Estimates for ideal, clean interfaces

formula	method	remark	work of separation (WoS) [J/m2]
titanium carbide (100) [Fm-3m] covered by CaAg (010) [Cmcm]	ML-predicted r2SCAN+rVV10	-	1.64
zinc sulfide (110) [F-43m] covered by zinc telluride (110) [F-43m]	ML-predicted r2SCAN+rVV10	-	0.2
Fm-3m Ni(111) on Fm-3m HfC(100)	ML-predicted r2SCAN+rVV10	-	2.83
Mo2GaC (10-10) [P63/mmc] covered by iridium oxide (110) [P42/mnm]	ML-predicted r2SCAN+rVV10	-	2.43
zinc indium telluride (001) [I-4] covered by tantalum carbide (100) [Fm-3m]	ML-predicted r2SCAN+rVV10	this method failed a lab check: work of separation	1.1
neodymium gallate (100) [Pnma] covered by MgPd (110) [Pm-3m]	ML-predicted r2SCAN+rVV10	this method failed a lab check: work of separation	1.77
Pm-3m YZn(100) on P63/mmc Re(0001)	ML-predicted r2SCAN+rVV10	-	3.55
tellurium (10-10) [P3121] covered by cadmium germanium arsenide (100) [I-42d]	ML-predicted r2SCAN+rVV10	-	0.64